Surrogate-model predictions (not first-principles results).

## AsLaPd (space group #187)
ML-r2SCAN meta-GGA results
ratio of absorption cross-section to particle volume for a small sphere suspended in water at wavelengths of 400 to 700 nm: 12.7 μm²/μm³

## InSi₄ (space group #12)
ML-r2SCAN meta-GGA results
ratio of absorption cross-section to particle volume for a small sphere suspended in water at wavelengths of 400 to 700 nm: 7.78 μm²/μm³

## Nb4Pd2In5 (space group P2/m)
ML-r2SCAN meta-GGA results
ratio of absorption cross-section to particle volume for a small sphere suspended in water at wavelengths of 400 to 700 nm: 12.5 μm²/μm³

## AlRhSc₃Si₂Sn₂ (space group #38)
ML-r2SCAN meta-GGA results
ratio of absorption cross-section to particle volume for a small sphere suspended in water at wavelengths of 400 to 700 nm: 11.9 μm²/μm³